All values below are estimates from a machine-learned model of what the named method would give, not calculations or measurements. Some random noise has been added.

In ML-HSE06, the binding energy of the complex for neutral defects (positive = bound) associated with the Zn_i–W_i complex in wurtzite beryllium monoxide is about 0.2 eV.
The ML-HSE06 value of the binding energy for neutral pair from neutral constituents (> 0 is attractive) for the Ga$_{Ce}$–N$_{O}$ complex in fluorite ceria is about 0.3 eV.
For H on O's site next to Re on Sc's site in cubic Sc2O3 (Ia-3), the binding energy of the complex (neutral defects, isolated defects minus complex) expected from ML-HSE06 is about 0.1 eV.
Estimated association energy for neutral pair from neutral constituents (positive if bound) for the Mg–B complex (Mg_Al–B_i) in θ-aluminium oxide (C2/m, No. 12) (ML-HSE06): 6.6 eV.
The predicted neutral-pair binding energy (positive when the pair is more stable than its separate neutral parts) for the 1NN complex of one tin atom in place of a host W atom with a single sodium adatom in ML WS2, using ML-HSE06, is about 2.4 eV.
Entry for the Mg(Ga)-Al(i) associate in zinc-blende GaSb (F-43m, no. 216): ML-HSE06 binding energy (energy released on pairing) for neutral defects = 1.6 eV.
Next is a complex of a sodium interstitial defect and a ruthenium interstitial defect in CaF2 (Fm-3m, no. 225), where ML-HSE06 puts the binding energy (positive if they attract) (between neutral defects) at about 0.5 eV.
